Output of a DFT surrogate

According to ML-r²SCAN+rVV10, glassy Zn–Al–Sn–Ga–O (20.9 at.% Zn, 9.8 at.% Al, 7.7 at.% Sn, 4.3 at.% Ga and 57.4 at.% O) (remark: a learned potential made the glass) has a formation energy per atom of -2.1 eV per atom.

According to ML-r²SCAN+rVV10, amorphous Ag10Si23Se67 (remark: a learned potential made the glass) has a formation energy per atom of -0.2 eV per atom.

At the ML-r²SCAN+rVV10 level, glassy GeF (atomic ratio Ge:F = 88:12, 2.041 g/cc) (remark: a learned potential made the glass) shows a formation energy per atom of 0.0 eV per atom.

According to ML-r²SCAN+rVV10, glassy Si–Ge–B–O (21.1 at.% Si, 9.2 at.% Ge, 3.7 at.% B and 66 at.% O) (remark: a learned potential made the glass) has a formation energy per atom of -2.6 eV per atom.

According to ML-r²SCAN+rVV10, glassy TiGeN (atomic ratio Ti:Ge:N = 2:94:4, 3.233 g/cc) (remark: a learned potential made the glass) has a formation energy per atom of 0.4 eV per atom.

At the ML-r²SCAN+rVV10 level, glassy Nb–Ta–O (21.1 at.% Nb, 7.4 at.% Ta and 71.4 at.% O) (remark: a learned potential made the glass) shows a formation energy per atom of -2.9 eV per atom.

According to ML-r²SCAN+rVV10, glassy Zr₉O (2.285 g/cc) (remark: a learned potential made the glass) has a formation energy per atom of -0.4 eV per atom.

According to ML-r²SCAN+rVV10, glassy SiAsSbSe (atomic ratio Si:As:Sb:Se = 23:17:21:39) (remark: a learned potential made the glass) has a formation energy per atom of -0.1 eV per atom.